Surrogate-model predictions for known or invented materials (not simulated directly).

| formula | symmetry | method | DOS at E_F [per eV per atom] |
|---|---|---|---|
| ScIn2Fe2NiIr | Cmcm | ML-r²SCAN | 0.511 |
| Mo2MnSc8C2Se4 | C2/m, no. 12 | ML-r²SCAN | 0.319 |
| Zr3Mn4Co2CuPt2 | P3m1 | ML-r²SCAN | 0.536 |
| Sn2TaTi2 | P4/mbm, no. 127 | ML-r²SCAN | 0.550 |
| Au5Pd2Ba12 | C2/m, no. 12 | ML-r²SCAN | 0.71 |
| Ru4Dy3Si12 | Cmce, no. 64 | ML-r²SCAN | 0.202 |
| Ga8InMg3 | P3m1, no. 156 | ML-r²SCAN | 0.353 |
| kappa-phase NiMo4Hf9 | - | ML-r²SCAN | 0.85 |
| Zr8Ti | I4/mmm | ML-r²SCAN | 1.48 |
| Ga2ZnZr8Hf4Sb | C2/m, no. 12 | ML-r²SCAN | 0.89 |
| Be6Nb9Ni4Mo4 | R3m | ML-r²SCAN | 0.571 |
| Ir3Ti2ZrHf2 | Pnma, no. 62 | ML-r²SCAN | 0.696 |
| NiSr2SbO6 | R-3, no. 148 | ML-r²SCAN | 0.104 |
| Ta2Hf3Ge3 | P63/mcm, no. 193 | ML-r²SCAN | 0.527 |
| Mo6CdZn3Mg | P212121, no. 19 | ML-r²SCAN | 0.419 |
| MnInCuTe4Pd | P2, no. 3 | ML-r2SCAN+rVV10 | 0.368 |
| Ni2RhSr | R-3m, no. 166 | ML-r²SCAN | 1.04 |
| TmTi31C32 | Cm | ML-r²SCAN | 0.151 |
| Ca4Zn3In4Cu6Sn | Cmm2 | ML-r²SCAN | 0.405 |
| YCu3Ba4O9 | Pm-3n, no. 223 | ML-r²SCAN | 0.108 |
| AlPt2HfLa | I-4m2, no. 119 | ML-r²SCAN | 0.83 |
| BeHg4 | I4/m | ML-r²SCAN | 0.315 |
| Sc2Pd3Au4 | C2/m | ML-r²SCAN | 0.438 |
| RaCa2Sn3Pd3 | Immm | ML-r²SCAN | 0.497 |
| Sn5RhMg | P4/mmm, no. 123 | ML-r²SCAN | 0.386 |
| La5GaAl2 | I4/mcm | ML-r²SCAN | 0.86 |
| TaTi3Si2PdPt2 | P4/mmm | ML-r²SCAN | 0.571 |
| Ti6Fe2N | C2/m | ML-r²SCAN | 0.705 |
| Cu7Zn4Ge | P1 | ML-r²SCAN | 0.254 |
| IrCoCr2 | I4/mmm, no. 139 | ML-r²SCAN | 0.99 |
| Zn6PtPd | Fmmm, no. 69 | ML-r²SCAN | 0.276 |
| La2InAgSb8Pd2Ru2 | P4mm | ML-r²SCAN | 0.410 |